ErCl2 (erbium(II) chloride) (R3m) by ML-r²SCAN+rVV10 => incompressibility 30 GPa
Cr3ReZr2 (R-3m) by ML-r²SCAN, quasi-harmonic to first order => α_V/3 at room temperature (r2SCAN) 6 ×10⁻⁶ K⁻¹
Al10Pd8ScTa9 (Imm2) by ML-r2SCAN meta-GGA => plasma frequency ω_p 2.2 eV
MnPd2Mg3 (P4/mmm) by ML-r2SCAN meta-GGA => formation enthalpy -0.5 eV/atom
Be(0001) on C49-structured TiSi2(111) by ML-r²SCAN+rVV10 (remark: this method failed a lab check) => work of interfacial separation per unit area 2.2 J m⁻²
ordered Hg0.4Zn0.6S (C2) by ML-r2SCAN meta-GGA (remark: without LO-TO splitting) => highest Γ-point phonon frequency 325 1/cm
TiSi2 on top of GaN(0001) by ML-r²SCAN with HSE06 band edges (remark: this method failed a lab check) => E_c − E_F at the interface 0.5 eV
C4H12O6P2 (P-1) by ML-r²SCAN+rVV10 => hole mass 7 m_e
amorphous Hf53Ni31P16 oxide by ML-r2SCAN meta-GGA (remark: a learned potential made the glass) => low-frequency dielectric constant 14
BiLaNRuV (P4/mmm), Bi–Ru exchange defect, charge: 0 by ML-r2SCAN meta-GGA => close anti-site pair energy 3.5 eV
Cu3O4Zn(100) surface (Pm-3m) by ML-r2SCAN meta-GGA => surface energy per unit area 0.9 J m⁻²
Ag3Cl6LiNa2 (C2/m) by ML-r2SCAN meta-GGA => hole mass 2.0 m_e